## Cu (001) on antifluorite-type Na$_2$O (111)
ML-r²SCAN+rVV10 with HSE06 band edges results
Schottky barrier to the conduction band: 2.47 eV

## Au (111) on β-NaFeO2-type MgSiN$_2$ (010)
ML-r²SCAN+rVV10 with HSE06 band edges results
Schottky barrier to the conduction band: 3.34 eV

## K (110) on La-ended X1 oxyorthosilicate-type La$_2$SiO$_5$ (010)
ML-r²SCAN+rVV10 with HSE06 band edges results
Schottky barrier to the conduction band: 1.26 eV

## Ag(111) on Y2O3(110) (bixbyite structure)
ML-r²SCAN+rVV10 with HSE06 band edges results
Schottky barrier to the conduction band: 2.78 eV

## La (111) on β-NaFeO2-type MgSiN$_2$ (100)
ML-r²SCAN+rVV10 with HSE06 band edges results
Schottky barrier to the conduction band: 2.65 eV

## Bi(0001) on PbF2(110) (fluorite structure)
ML-r²SCAN+rVV10 with HSE06 band edges results
Schottky barrier to the conduction band: 2.53 eV

## Sc(0001) on Ca-ended CaZrO3(010) (orthorhombic perovskite structure)
ML-r²SCAN+rVV10 with HSE06 band edges results
Schottky barrier to the conduction band: 0.69 eV

## Nb (110) on lithium niobate-type LiTaO$_3$ (10−10)
ML-r²SCAN+rVV10 with HSE06 band edges results
Schottky barrier to the conduction band: 0.84 eV